Surrogate-model predictions for possibly hypothetical materials (not calculations)

Formula & Space group & Case & Method & Remark & Acceptor ionization energy (−1/0) [eV] \\
\hline
ScPS$_{2}$(SbS$_{3}$)$_{2}$ & P2$_{1}$/c, no. 14 & antisite phosphorus on the scandium sublattice & ML-r²SCAN with HSE06 band edges & further charges may be stable & 2.07 \\
BaSe & Fm-3m & As on Se's site & ML-r²SCAN+rVV10 with HSE06 band edges & further charges may be stable & 1.39 \\
ZnBeGe$_{2}$N$_{4}$ & I$\bar{4}$, no. 82 & lithium-on-beryllium substitution & ML-r²SCAN with HSE06 band edges & further charges may be stable & 0.53 \\
Cd4TeSe3 & I-42m & Te vacancy & ML-HSE06 & further charges may be stable & 1.69 \\
Sr$_{3}$AlSb$_{3}$ & Cmce, no. 64 & indium-on-strontium substitution & ML-r²SCAN+rVV10 with HSE06 band edges & further charges may be stable & 0.54 \\
WMoS$_{4}$ & P$\bar{6}$m2, no. 187 & ytterbium-on-tungsten substitution & ML-r²SCAN+rVV10 with HSE06 band edges & further charges may be stable & 0.28 \\
MgTiCuAgS$_{4}$ & P$\bar{1}$, no. 2 & vanadium-on-magnesium substitution & ML-r²SCAN+rVV10 with HSE06 band edges & further charges may be stable & 1.49 \\
AgB$_{3}$F$_{10}$ & Fm$\bar{3}$m, no. 225 & native boron interstitial & ML-HSE06 & further charges may be stable & 4.88 \\
K2GeF6 & P-3m1 & S on F's site & ML-HSE06 & further charges may be stable & 5.59 \\
Ca2HfO4 & Pbam & Li on Ca's site & ML-DD-RSH-CAM & further charges may be stable & 1.88 \\
LiMg$_{2}$SSe$_{4}$ & I$\bar{4}$2m, no. 121 & lithium-site vacancy & ML-DD-RSH-CAM & further charges may be stable & 0.66 \\
Al$_{4}$CO$_{4}$ & Cmc2$_{1}$, no. 36 & magnesium-on-aluminum substitution & ML-r²SCAN with HSE06 band edges & further charges may be stable & 2.51 \\
AgScP$_{2}$Se$_{6}$ & P$\bar{3}$1c, no. 163 & bismuth-on-selenium substitution & ML-r²SCAN+rVV10 with HSE06 band edges & further charges may be stable & 1.14 \\
wurtz-stannite Cu$_{2}$CdSiS$_{4}$ & - & silver-on-cadmium substitution & ML-HSE06 & further charges may be stable & 0.11 \\
BaBi$_{2}$O$_{6}$ & P$\bar{3}$1m, no. 162 & lead-on-bismuth substitution & ML-HSE06 & further charges may be stable & 1.32 \\
WTe$_{2}$ & P6$_{3}$/mmc, no. 194 & tellurium-site vacancy & ML-HSE06 & further charges may be stable & 1.00 \\
ScTi$_{6}$N$_{9}$ & R$\bar{3}$, no. 148 & antisite scandium on the nitrogen sublattice & ML-r²SCAN with HSE06 band edges & further charges may be stable & 1.67 \\
Ca$_{3}$Ge$_{4}$ & P6$_{3}$/m, no. 176 & aluminum-on-germanium substitution & ML-r²SCAN with HSE06 band edges & further charges may be stable & 0.34 \\
gittinsite (CaZrSi$_{2}$O$_{7}$) & - & nickel-on-calcium substitution & ML-DD-RSH-CAM & further charges may be stable & 6.21 \\
Ag$_{2}$SnTeSe$_{2}$ & Cmc2$_{1}$, no. 36 & chromium-on-tin substitution & ML-DD-RSH-CAM & further charges may be stable & 0.40 \\
Cu$_{2}$Al$_{2}$Te$_{3}$Se & C2, no. 5 & magnesium-on-aluminum substitution & ML-r²SCAN+rVV10 with HSE06 band edges & further charges may be stable & 0.04 \\
MgSiAs$_{2}$ & I$\bar{4}$2d, no. 122 & rhodium-on-magnesium substitution & ML-r²SCAN with HSE06 band edges & further charges may be stable & 1.09 \\
Ga2SiO5 & I41/amd & N on O's site & ML-HSE06 & further charges may be stable & 2.30 \\
GaP & P6$_{3}$mc, no. 186 & carbon-on-phosphorus substitution & ML-HSE06 & further charges may be stable & 0.05 \\
ferroelectric orthorhombic HfO$_{2}$ & - & indium-on-hafnium substitution & ML-HSE06 & further charges may be stable & 0.72 \\
Tm$_{2}$Ti$_{2}$O$_{7}$ & Fd$\bar{3}$m, no. 227 & iron-on-thulium substitution & ML-HSE06 & further charges may be stable; 4f levels left out & 2.25 \\
ZnSiAsP & Cc, no. 9 & vanadium-on-silicon substitution & ML-r²SCAN with HSE06 band edges & further charges may be stable & 0.81 \\
Mg$_{3}$ZnSe$_{4}$ & P$\bar{4}$3m, no. 215 & lithium-on-magnesium substitution & ML-r²SCAN+rVV10 with HSE06 band edges & further charges may be stable & 0.95 \\
K4Ag2Se & I-42d & Se on K's site & ML-DD-RSH-CAM & further charges may be stable & 1.08 \\
SrWO$_{4}$ & P4/nbm, no. 125 & lithium-on-strontium substitution & ML-r²SCAN with HSE06 band edges & further charges may be stable & 1.32 \\
Sc$_{3}$Ga$_{3}$As$_{2}$Se$_{6}$O$_{6}$ & P$\bar{1}$, no. 2 & antisite selenium on the arsenic sublattice & ML-HSE06 & further charges may be stable & 0.91 \\
Bi$_{2}$ScO$_{4}$I & P4/mmm, no. 123 & hydrogen interstitial & ML-HSE06 & further charges may be stable & 2.31 \\